Neural-network predictions for real and hypothetical materials (not simulated directly)

## aluminum scandium telluride AlSc3Te6 (No. 11)
ML-r²SCAN + spin-orbit coupling results
k-linear conduction-band spin-splitting coefficient: 0.0000 eV Å

## Tl3LuAs2O6 (C2/c)
ML-r²SCAN + spin-orbit coupling results
k-linear conduction-band spin-splitting coefficient: 0.0000 eV Å

## barium calcium selenide Ba2CaSe3 (No. 70)
ML-r²SCAN + spin-orbit coupling results
k-linear conduction-band spin-splitting coefficient: 0.0000 eV Å

## calcium neodymium gallium oxide CaNd2Ga2O7 (No. 36)
ML-r²SCAN + spin-orbit coupling results
k-linear conduction-band spin-splitting coefficient: 0.0676 eV Å

## Cs3Na2AuBi2 intermetallic (No. 166)
ML-r²SCAN + spin-orbit coupling results
k-linear conduction-band spin-splitting coefficient: 0.0000 eV Å

## Ca4SiAs4 (No. 137)
ML-r²SCAN + spin-orbit coupling results
k-linear conduction-band spin-splitting coefficient: 0.0000 eV Å

## copper magnesium scandium selenide CuMgScSe3 (No. 63)
ML-r²SCAN + spin-orbit coupling results
k-linear conduction-band spin-splitting coefficient: 0.0000 eV Å

## actinium tin chloride Ac2SnCl2 (No. 166)
ML-r²SCAN + spin-orbit coupling results
k-linear conduction-band spin-splitting coefficient: 0.0000 eV Å

## rubidium europium iridium hydride RbEuIrH6 (No. 216)
ML-r²SCAN + spin-orbit coupling results
k-linear conduction-band spin-splitting coefficient: 0.1420 eV Å

## tin iridium fluoride Sn3IrF3 (No. 167)
ML-r²SCAN + spin-orbit coupling results
k-linear conduction-band spin-splitting coefficient: 0.0000 eV Å

## silver lead plutonium bromide Ag2PbPuBr8 (No. 2)
ML-r²SCAN + spin-orbit coupling results
k-linear conduction-band spin-splitting coefficient: 0.0000 eV Å

## AgAsOS (No. 4)
ML-r²SCAN + spin-orbit coupling results
k-linear conduction-band spin-splitting coefficient: 0.1233 eV Å